Machine-learning estimates, not calculations

Compound & Theory & Remark & Work of separation [J/m²] \\
\hline
R-3m B(10-11) on Fm-3m SrO(100) & estimated r²SCAN+rVV10 & - & 1.6 \\
Pd$_2$B(110)/Ag(100) interface & estimated r²SCAN+rVV10 & - & 2.3 \\
Pm-3n Nb3Sn(100) on P4/nmm SrTiN2(001) & estimated r²SCAN+rVV10 & this method failed a lab check: work of separation & 1.8 \\
Ti$_3$O(10$\bar{1}$0)/ZrTe(10$\bar{1}$1) interface & estimated r²SCAN+rVV10 & - & 2.7 \\
CoGa$_3$(001)/PtGeSe(100) interface & estimated r²SCAN+rVV10 & this method failed a lab check: work of separation & 2.3 \\
I4/mmm SrGa4(112) on F-43m GaSb(100) & estimated r²SCAN+rVV10 & this method failed a lab check: work of separation & 1.2 \\
LiTa$_3$O$_8$(110)/Cs$_2$PbCl$_6$(110) interface & estimated r²SCAN+rVV10 & - & 0.3 \\
SnF$_4$(001)/RbMnF$_3$(100) interface & estimated r²SCAN+rVV10 & - & 0.4 \\
NbO(100)/NbIr(110) interface & estimated r²SCAN+rVV10 & - & 4.4 \\
P4/nmm TaMoN(001) on Pm-3m PrB6(111) & estimated r²SCAN+rVV10 & - & 1.5 \\
Pnma Cr3C(001) on Cmcm HfSi2(010) & estimated r²SCAN+rVV10 & - & 5.2 \\
TlInS$_2$(0001)/GaP(111)B interface & estimated r²SCAN+rVV10 & - & 0.5 \\
Pm-3m Fe4N(100) on P63/mcm Ti5Si3(10-10) & estimated r²SCAN+rVV10 & - & 4.4 \\
P-6m2 NbN(10-10) on Pm-3m PdCu3(110) & estimated r²SCAN+rVV10 & - & 2.1 \\
Nb(110) on TiAl-ended Ti3AlC(001) (antiperovskite structure) & estimated r²SCAN+rVV10 & this method has passed no lab check, and failed one on pairs that react & 3.4 \\
ScSb(100)/Pt$_3$Te$_4$(0001) interface & estimated r²SCAN+rVV10 & - & 0.5 \\
I4/mmm ZrH2(101) on R-3m Sb(0001) & estimated r²SCAN+rVV10 & - & 0.9 \\
Al(110)/Os(0001) interface & estimated r²SCAN+rVV10 & - & 3.6 \\
SiC$_2$N$_4$(100)/YPtSb(100) interface & estimated r²SCAN+rVV10 & - & 1.9 \\
LaH$_2$(110)/LaLuO$_3$(100) interface & estimated r²SCAN+rVV10 & this method failed a lab check: work of separation & 1.4 \\
Pm-3m Ni3Si(110) on Pm-3m Ni3Ge(110) & estimated r²SCAN+rVV10 & - & 5.8 \\
FeAl$_3$Si$_2$(001)/Ni$_3$P(100) interface & estimated r²SCAN+rVV10 & - & 3.9 \\
Cmcm SrSn(001) on P63/mmc Nb2AlC(0001) & estimated r²SCAN+rVV10 & - & 2.2 \\
TaC(100)/Te$_2$SO$_7$(010) interface & estimated r²SCAN+rVV10 & this method failed a lab check: work of separation & 0.7 \\